Estimated by a model fitted to DFT

estimated DFT (r2SCAN) run on CoSi2 in Fm-3m, Li migration by the vacancy mechanism, fluorite-type, on Co's site, paired with a vacancy of Co finished: migration barrier = 2.7 eV
estimated DFT (r2SCAN) run on HfO2 in P21/c, vanadium migration by the interstitial mechanism, monoclinic, charge +3 finished: migration barrier = 2.56 eV
ML-predicted DFT (r2SCAN) run on ordered ferroelectric HZO, interstitial Ca diffusion, q = +2 finished: migration barrier = 2.12 eV
surrogate hybrid DFT (HSE06) run on diamond-cubic carbon, interstitial Cd diffusion, q = +2 finished: migration barrier = 2.87 eV
surrogate DFT (r2SCAN) run on orthorhombic disilicon dinitride oxide, interstitial As diffusion, q = 0 finished: migration barrier = 0.79 eV
ML-predicted DFT (r2SCAN) run on CdTe (cadmium telluride), interstitial Au diffusion, q = +1 finished: migration barrier = 0.48 eV
ML-estimated DFT (r2SCAN) run on zircon-type hafnium silicate, interstitial Sb diffusion, q = +5 finished: migration barrier = 1.93 eV
surrogate DFT (r2SCAN) run on bixbyite scandium oxide, interstitial Pt diffusion, q = +4 finished: migration barrier = 2.25 eV
ML-estimated DFT (r2SCAN) run on ZnTe (zinc telluride), interstitial Mn diffusion, q = +3 finished: migration barrier = 0.84 eV
ML-hybrid DFT (HSE06) run on AlN (aluminum nitride), migration of the Cl_N–v_N pair, q = +3 finished: migration barrier = 4.57 eV
ML-hybrid DFT (HSE06) run on anatase titanium dioxide, interstitial As diffusion, q = -1 finished: migration barrier = 1.21 eV
ML-estimated DFT (r2SCAN) run on tetragonal zirconia, interstitial Mn diffusion, q = 0 finished: migration barrier = 1.78 eV